Estimates, from a fitted model

Table. ML-estimated modulus of rigidity [GPa].
CNTi<sub>3</sub>Zn is 121
SrPtCa2 [Cmcm] is 13.2
Mn<sub>0.76</sub>Cu<sub>0.24</sub>Pt<sub>3</sub> is 86
K3Rb8Cd2Cl15 is 8.5
C<sub>0.97</sub>B<sub>0.03</sub> is 314
CeCl₂O₈P₂ is 18.2
RbLaTeS is 18.6
Nd<sub>3</sub>BiO<sub>6</sub> is 46.6
Sr<sub>0.01</sub>Ba<sub>0.99</sub>V<sub>2</sub>Co<sub>2</sub>O<sub>8</sub> is 37.8
NbMoO is 120
Sn<sub>5</sub>Au<sub>6</sub> is 19.9
O<sub>7</sub>Yb<sub>2</sub>Zr<sub>2</sub> is 92
Y<sub>0.5</sub>Gd<sub>0.5</sub> is 23.4
magnesium germanium phosphide is 32.9
Co2MnSn0.85Sb0.15 is 77
Hf<sub>0.54</sub>Zr<sub>0.46</sub>B<sub>2</sub> is 245
Li<sub>0.7</sub>K<sub>0.3</sub>F is 28.5
Er<sub>6</sub>Sb<sub>23</sub> is 24.9
Sm<sub>2</sub>Mg<sub>8</sub>CdSn<sub>3</sub>Ge<sub>3</sub> is 39.2
Sn(FeP)<sub>2</sub> is 75
KFe1.8Co0.2As2 is 22.6
LaNi<sub>4</sub> is 51
Lu<sub>0.2</sub>Tb<sub>0.8</sub> is 23.1
Hf<sub>2</sub>Ti<sub>4</sub>Co<sub>6</sub>S<sub>21</sub> is 38.0